ML estimates (not calculations):

ML-r2SCAN with HSE06 band edges run on HfNi2Ga deposited on AlGaN2 (000-1) (remark: this method failed a lab check) finished: barrier height ΦBn = 2.1 eV
ML-r2SCAN+rVV10 run on Rb2Y in P63/mmc finished: predicted band gap = 0.0 eV
ML-r2SCAN run on ScNi12B6 in P4/m finished: E_f = -0.4 eV/atom
ML-r2SCAN run on Zr2PdP2 in P63/mmc finished: Drude plasma energy ħΩ_p = 2.3 eV
ML-r2SCAN+rVV10 run on melt-quenched amorphous In24.9Zn8Hf4.4Sn2.8O59.8 (remark: a learned potential made the glass) finished: formation energy per atom = -2.0 eV/atom
ML-RPBE run on TiP in Cmc21, (100) surface finished: oxygen adsorption energy calculated with the RPBE functional = -1.3 eV
ML-r2SCAN run on Hf3Zn2H2Pd2 in P1 finished: Drude plasma energy ħΩ_p = 2.9 eV
ML-r2SCAN+rVV10 run on ML MoSi2N4 on a Td-MoTe2 electrode finished: work per unit area to rigidly separate the interface = 0.3 J m-2
ML-r2SCAN+rVV10 run on KTlCdBr6 in P312 finished: electron effective mass = 0.8 m_e
ML-r2SCAN+rVV10 run on melt-quenched amorphous Mg25.2Ga12.6Y7.2O55 (remark: a learned potential made the glass) finished: mass density (ρ) = 4.1 g/cm3
ML-r2SCAN+rVV10 run on Tl (0001)/VSi-terminated V3Si (001) interface (remark: this method failed a lab check) finished: ideal work of separation (W_sep) = 1.8 J m-2
ML-r2SCAN+rVV10 run on MnFeRh14 in P4/mmm, (113)-oriented surface finished: workfunction = 5.0 eV
ML-r2SCAN run on KVO2(SO4) in P1, (101) surface finished: VBM depth below vacuum = 7.2 eV
ML-r2SCAN+rVV10 with HSE06 band edges run on PtIn2 (111)/Si (110) stack (remark: this method failed a lab check) finished: barrier height ΦBn = 0.8 eV
ML-r2SCANh run on Mg7HgCa16S24 in Pm finished: E_f = -2.1 eV/atom
ML-r2SCAN run on ZnSiN2 (zinc silicon nitride) in Pmc21 finished: static εr = 9